Estimated by a model fitted to DFT

4H-SiC, interstitial Ti carrying total charge 0
functional: ML-r2SCAN
migration enthalpy: 2.64 eV

rutile GeO2, nearest-neighbor pair of interstitial F and Mn substituting for Ge
functional: surrogate HSE06
remark: shallow levels aren't counted
-1/-2 level, VBM-referenced: 2.92 eV

alpha-quartz SiO2 (P3221), As on O's site next to Nb on Si's site
functional: surrogate HSE06
remark: shallow levels aren't counted
energy of the 0/-1 transition above the valence band top: 6 eV

YF3 (Pnma), interstitial copper diffusion, orthorhombic, charge +1
functional: estimated r2SCAN
rate-limiting migration barrier: 1.14 eV

wurtzite BeO, B_int [+1]
functional: ML-HSE06
migration barrier: 1.19 eV

rutile TiO2 (P42/mnm), Mn on Ti's site next to interstitial H
functional: ML-estimated HSE06
complex binding energy with E_F at the host's own trapped hole's level: -0.03 eV

MgO (Fm-3m), Na_Mg-F_i complex
functional: estimated HSE06
charge-neutral pair binding energy: 1.49 eV

monoclinic ZrO2, As_Zr-O_i pair
functional: ML-estimated HSE06
remark: shallow levels aren't counted
E_C − ε(+1/-1): 3.05 eV

bulk 2H-WS2, single Ga atom replacing S and a single Ta atom replacing W side by side
functional: ML-estimated HSE06
binding energy with pair and constituents neutral: 0.92 eV

HfZrO4 (Pc), Ta atom occupying a Hf site next to W at a Hf site, an ordered alloy
functional: ML-predicted HSE06
remark: shallow levels aren't counted
ε(+3/+2) measured down from the conduction band edge: 2.55 eV

SiGe, ordered as zinc blende (the real alloy is random), P substituting for Ge beside H substituting for Ge
functional: ML-predicted HSE06
binding energy for E_F pinned at the conduction band's bottom: 0.39 eV

wurtzite GaN, nearest-neighbour pair of Zn substituting for Ga and Mn substituting for Ga
functional: surrogate HSE06
binding energy of the pair in charge state -2: -0.48 eV

litharge-type SnO, K_Sn substitution paired with a La atom occupying a Sn site
functional: ML-HSE06
pair binding energy for a Fermi level at mid-gap: 0.33 eV

zinc-blende ZnS (F-43m), 1NN complex of substitutional B on the Zn site with Al at a site normally held by Zn
functional: surrogate HSE06
remark: shallow levels aren't counted
transition level above valence band (+2/0): 2.7 eV

wurtzite AlN, Si at a site normally held by Al and substitutional Cd on the Al site side by side
functional: surrogate HSE06
binding energy (positive if they attract) (Cd_Al(0) + Si_Al(+1) → Cd_Al–Si_Al(+1)): 0.24 eV

diamond cubic Si, interstitial Co next to interstitial Ni
functional: estimated HSE06
binding energy (attraction positive) for Co_i(0) + Ni_i(0) → Co_i–Ni_i(0): 0.18 eV

monoclinic HfO2, nearest-neighbor pair of a Be interstitial and substitutional Br on the O sublattice
functional: surrogate HSE06
binding energy (positive if they attract) (Br_O(+3) + Be_i(+2) → Br_O–Be_i(+5)): -1.04 eV

zinc-blende CdTe, interstitial C, q = -2
functional: surrogate r2SCAN
rate-limiting migration barrier: 0.84 eV

hexagonal La2O3, complex of carbon in place of one oxygen atom and a carbon atom occupying an oxygen site
functional: ML-HSE06
remark: shallow levels aren't counted
ε(-1/-2) measured down from the conduction band edge: 1.2 eV

h-BN (P63/mmc), C_B-Zn_B pair
functional: estimated HSE06
remark: shallow levels aren't counted
transition level for +1/0 relative to the VBM: 0.61 eV

In0.5Ga0.5As, with In and Ga in alternate (001) planes (the real alloy is mostly random), complex of nickel at an indium site and interstitial fluorine
functional: surrogate HSE06
reaction energy gain for Ni_In(-1) + F_i(-1) → Ni_In–F_i(-2): -0.19 eV

Cu2O (Pn-3m), Ge on Cu's site next to interstitial N
functional: estimated HSE06
binding energy evaluated at mid-gap: 1.12 eV

rutile SnO2, Mg on Sn's site next to N on O's site
functional: surrogate HSE06
energy gain upon Mg_Sn(0) + N_O(0) → Mg_Sn–N_O(0): 1.71 eV

bulk 2H-MoS2, substitutional Mg on the Mo site adjacent to one Sn atom in place of a host Mo atom
functional: ML-estimated HSE06
binding energy for Mg_Mo(0) + Sn_Mo(-1) → Mg_Mo–Sn_Mo(-1): 0.84 eV

ZrSiO4 (I41/amd), nearest-neighbour configuration of one Ti atom in place of a host Zr atom and Al occupying one Si site
functional: ML-predicted HSE06
neutral binding energy: 0.3 eV

bulk 2H-WSe2, complex of one Nb atom in place of a host W atom and Na at a site normally held by W at nearest-neighbour separation
functional: estimated HSE06
fixed-charge binding energy (q = -2): -0.08 eV

zinc-blende GaAs, C substituting for As next to Sc on the Ga site
functional: ML-estimated HSE06
pair binding energy for a Fermi level at the conduction band's bottom: 0.19 eV

Al2O3 (R-3c), Br migration by the vacancy mechanism, corundum, on O's site, paired with a vacancy of O, charge +3
functional: surrogate r2SCAN
migration barrier: 2.52 eV

LaAlO3 (R-3c), interstitial tungsten diffusion, rhombohedral, charge +4
functional: ML-HSE06
long-range migration barrier: 2.48 eV

bixbyite In2O3 (Ia-3), S_O-V_O pair
functional: surrogate HSE06
binding energy associated with S_O(0) + v_O(+2) → S_O–v_O(+2): 0.54 eV

zinc-blende ZnSe, P(i) in the +3 charge state
functional: ML-r2SCAN
migration enthalpy: 1.22 eV

bixbyite Y2O3, Cu occupying one Y site and Ca on the Y sublattice side by side
functional: surrogate HSE06
pair binding energy at total charge 0: 0.88 eV